Estimated by a model fitted to DFT

| crystal | space group | case | functional | result |
|---|---|---|---|---|
| α-germanium | - | substitutional chromium atom adjacent to a substitutional strontium atom | estimated HSE | E_bind (EF = Ev + Eg/2, > 0 is attractive) 0.62 eV |
| β-Si3N4 | P63/m | B on Si's site next to a vacancy of Si | ML-estimated HSE | E_bind ((B_Si–V_Si)^3- formed from B_Si^- + V_Si^2-, > 0 is attractive) -0.53 eV |
| hexagonal La2O3 | P-3m1 | Li on La's site next to a vacancy of O | ML-predicted HSE | E_bind ((Li_La–V_O)^0 formed from Li_La^2- + V_O^2+, > 0 is attractive) 1.15 eV |
| monoclinic gallium oxide | - | gallium-site copper adjacent to fluorine in an interstitial position | ML-HSE | E_bind ((Cu_Ga–F_i)^3- formed from Cu_Ga^2- + F_i^-, > 0 is attractive) -0.42 eV |
| monoclinic zirconia | - | zirconium-site manganese adjacent to zirconium-site yttrium | surrogate HSE | E_bind ((Mn_Zr–Y_Zr)^2+ formed from Mn_Zr^2+ + Y_Zr^0, > 0 is attractive) 0.37 eV |
| diamond cubic Si | Fd-3m | interstitial Mn next to interstitial Ni | surrogate HSE | E_bind (neutral pair from neutral constituents, > 0 is attractive) 0.34 eV |
| bixbyite indium oxide | - | indium-site germanium adjacent to indium-site phosphorus | surrogate HSE | E_bind (neutral pair from neutral constituents, > 0 is attractive) 0.36 eV |
| ZB gallium arsenide | - | gallium-site germanium adjacent to gallium-site tantalum | surrogate HSE | E_bind (n-type limit, EF = Ec, > 0 is attractive) 0.06 eV |
| zincblende GeSi | - | silicon-site nitrogen adjacent to silicon-site nitrogen, chemically ordered alloy | ML-predicted HSE | E_bind ((N_Si–N_Si)^0 formed from N_Si^0 + N_Si^0, > 0 is attractive) 0.85 eV |
| 2H-MoS2 | P63/mmc | Hf on Mo's site next to O on S's site | surrogate HSE | E_bind ((Hf_Mo–O_S)^0 formed from Hf_Mo^0 + O_S^0, > 0 is attractive) 0.56 eV |
| 3C-SiC | F-43m | As on Si's site next to Ge on Si's site | estimated HSE | E_bind ((As_Si–Ge_Si)^+ formed from As_Si^+ + Ge_Si^0, > 0 is attractive) -0.05 eV |
| 2H-tungsten diselenide | - | tungsten-site boron adjacent to tungsten-site molybdenum | ML-estimated HSE | E_bind ((B_W–Mo_W)^2- formed from B_W^2- + Mo_W^0, > 0 is attractive) -0.07 eV |
| wurtzite zinc oxide | - | zinc-site indium adjacent to iron in an interstitial position | ML-HSE | E_bind ((In_Zn–Fe_i)^3+ formed from In_Zn^+ + Fe_i^2+, > 0 is attractive) -1.12 eV |
| zinc-blende GaSb | F-43m | Mn on Ga's site next to interstitial Na | ML-estimated HSE | E_bind (n-type limit, EF = Ec, > 0 is attractive) 0.4 eV |
| zinc-blende InP | F-43m | Ba on In's site next to Nb on In's site | estimated HSE | E_bind (neutral pair from neutral constituents, > 0 is attractive) 1.22 eV |
| 2H-tungsten disulfide | P63/mmc | tungsten-site germanium adjacent to tungsten-site yttrium | ML-HSE | E_bind (EF = Ev + Eg/2, > 0 is attractive) -0.13 eV |
| hexagonal boron nitride | - | nitrogen on the boron site adjacent to boron-site silicon | ML-estimated HSE | E_bind ((N_B–Si_B)^0 formed from N_B^0 + Si_B^0, > 0 is attractive) 1.08 eV |
| α-quartz silica | - | silicon-site aluminum adjacent to the silicon vacancy | ML-predicted HSE | E_bind ((Al_Si–V_Si)^3- formed from Al_Si^- + V_Si^2-, > 0 is attractive) -0.62 eV |
| rutile titanium dioxide | - | oxygen-site chlorine adjacent to carbon in an interstitial position | estimated HSE | E_bind ((Cl_O–C_i)^2+ formed from Cl_O^+ + C_i^+, > 0 is attractive) -0.1 eV |
| rhombohedral lanthanum aluminate | - | aluminum-site beryllium adjacent to lanthanum-site tungsten | ML-predicted HSE | E_bind (EF = Ev + Eg/2, > 0 is attractive) 0.61 eV |
| rutile SnO2 | P42/mnm | In on Sn's site next to interstitial vanadium (V, which isn't a vacancy) | ML-predicted HSE | E_bind (neutral pair from neutral constituents, > 0 is attractive) 3.07 eV |
| cubic diamond (carbon) | - | substitutional phosphorus atom adjacent to beryllium in an interstitial position | ML-estimated HSE | E_bind ((P_C–Be_i)^- formed from P_C^0 + Be_i^0 + e⁻, > 0 is attractive) 1.04 eV |
| cubic scandium oxide | - | scandium-site iron adjacent to the oxygen vacancy | ML-predicted HSE | E_bind (n-type limit, EF = Ec, > 0 is attractive) 0.84 eV |
| tetragonal strontium titanate | I4/mcm | strontium on the oxygen site adjacent to manganese in an interstitial position | ML-predicted HSE | E_bind (n-type limit, EF = Ec, > 0 is attractive) 0.44 eV |